Surrogate-model predictions

{"compound": "I4/mmm Sr4As2O(001) on Fm-3m PbS(100)", "method": "ML-r2SCAN+rVV10", "ideal work of separation [J m⁻²]": 0.77}
{"compound": "tetragonal Ni3P (110)/hexagonal NbAu2 (11-20) interface", "method": "ML-r2SCAN+rVV10", "ideal work of separation [J m⁻²]": 3.17}
{"compound": "orthorhombic ZrGe2 (021)/tetragonal TiAlN2 (001) [rock salt (100)] interface", "method": "ML-r2SCAN+rVV10", "ideal work of separation [J m⁻²]": 1.74}
{"compound": "hexagonal V2AlC (0001)/hexagonal LaGa2 (0001) interface", "method": "ML-r2SCAN+rVV10", "ideal work of separation [J m⁻²]": 3.95}
{"compound": "Be(0001) on Sc2Si2O7(110) (thortveitite structure)", "method": "ML-r2SCAN+rVV10", "remark": "this method failed a lab check: a work of adhesion's change between two substrates", "ideal work of separation [J m⁻²]": 0.78}
{"compound": "α2-Ti3Al (10-10)/TiSi2 (010) (Cmcm) interface", "method": "ML-r2SCAN+rVV10", "ideal work of separation [J m⁻²]": 4.05}
{"compound": "cubic TmMg (100)/tetragonal ZrO2 (001) interface", "method": "ML-r2SCAN+rVV10", "remark": "this method failed a lab check: work of separation", "ideal work of separation [J m⁻²]": 2.74}
{"compound": "hexagonal Zr5Al3C (10-10)/tetragonal InGaP2 (112) [zincblende (110)] interface", "method": "ML-r2SCAN+rVV10", "remark": "this method failed a lab check: work of separation", "ideal work of separation [J m⁻²]": 2.26}
{"compound": "hexagonal CaAgP (10-10)/tetragonal CdAs2 (100) interface", "method": "ML-r2SCAN+rVV10", "ideal work of separation [J m⁻²]": 1.31}
{"compound": "R-3c Zr3O(0001) on Fm-3m Pt(100)", "method": "ML-r2SCAN+rVV10", "ideal work of separation [J m⁻²]": 6.57}
{"compound": "cubic Nb3Al2C (110)/cubic Cs2SnCl6 (110) interface", "method": "ML-r2SCAN+rVV10", "remark": "this method failed a lab check: work of separation", "ideal work of separation [J m⁻²]": 1.33}
{"compound": "Cmcm CrB(111) on R-3m YOF(0001)", "method": "ML-r2SCAN+rVV10", "remark": "this method failed a lab check: work of separation", "ideal work of separation [J m⁻²]": 0.53}
{"compound": "hexagonal Ta2GaC (0001)/L12 VRh3 (100) interface", "method": "ML-r2SCAN+rVV10", "ideal work of separation [J m⁻²]": 6.07}
{"compound": "TiB (210)–Pt (111) interface", "method": "ML-r2SCAN+rVV10", "remark": "this method has passed no lab check, and failed one on pairs that react", "ideal work of separation [J m⁻²]": 5.37}
{"compound": "P213 FeSi(110) on Fm-3m SrS(100)", "method": "ML-r2SCAN+rVV10", "ideal work of separation [J m⁻²]": 0.82}
{"compound": "tetragonal NbPd3 (101)/cubic TiW (100) [bcc (100)] interface", "method": "ML-r2SCAN+rVV10", "ideal work of separation [J m⁻²]": 4.58}